Surrogate-model predictions

{"compound": "YGe₃(021) covered by Zr₅Te₄(110)", "method": "ML-predicted r2SCAN+rVV10", "work of separation [J/m²]": 1.1}
{"compound": "Mo(110) covered by Ir₂P(100)", "method": "ML-predicted r2SCAN+rVV10", "work of separation [J/m²]": 6.36}
{"compound": "InSe(0001) (P6₃/mmc) covered by KO(010)", "method": "ML-predicted r2SCAN+rVV10", "work of separation [J/m²]": 0.35}
{"compound": "Ni₃Si(111) covered by NbB(111)", "method": "ML-predicted r2SCAN+rVV10", "work of separation [J/m²]": 4.52}
{"compound": "Mg₂NF(001) covered by Ba₃P₄(100)", "method": "ML-predicted r2SCAN+rVV10", "work of separation [J/m²]": 0.78}
{"compound": "NdCd(110) covered by SrRuO₃(010)", "method": "ML-predicted r2SCAN+rVV10", "work of separation [J/m²]": 3.95}
{"compound": "Im-3m Cr(110) on R-3m NaHoS2(0001)", "method": "ML-predicted r2SCAN+rVV10", "remark": "this method failed a lab check: work of separation", "work of separation [J/m²]": 1.16}
{"compound": "Sr(111)/Nb₂O₅(100) interface", "method": "ML-predicted r2SCAN+rVV10", "remark": "this method failed a lab check: a work of adhesion's change between two substrates", "work of separation [J/m²]": 1.99}
{"compound": "Mo₂N(001) covered by Cu₃Sn(001)", "method": "ML-predicted r2SCAN+rVV10", "work of separation [J/m²]": 2.53}
{"compound": "Ca₃WO₆(10-1) covered by BaMgF₄(010)", "method": "ML-predicted r2SCAN+rVV10", "work of separation [J/m²]": 0.93}
{"compound": "Te₂O₅(001) covered by Nb₂O₅(100)", "method": "ML-predicted r2SCAN+rVV10", "work of separation [J/m²]": 1.18}
{"compound": "NdTe(100) covered by MgAu(110)", "method": "ML-predicted r2SCAN+rVV10", "work of separation [J/m²]": 1.02}
{"compound": "MgH₂(100) covered by TiRu(111)", "method": "ML-predicted r2SCAN+rVV10", "remark": "this method failed a lab check: work of separation", "work of separation [J/m²]": 2.52}
{"compound": "MgCl₂(0001) covered by TaMoN(001)", "method": "ML-predicted r2SCAN+rVV10", "remark": "this method failed a lab check: work of separation", "work of separation [J/m²]": 0.43}
{"compound": "Pm-3m CoGa(110) on Fm-3m Rb2S(111)", "method": "ML-predicted r2SCAN+rVV10", "remark": "this method failed a lab check: work of separation", "work of separation [J/m²]": 0.39}
{"compound": "Pm-3m LaMg(110) on Pm-3m ScRh3(100)", "method": "ML-predicted r2SCAN+rVV10", "work of separation [J/m²]": 3.94}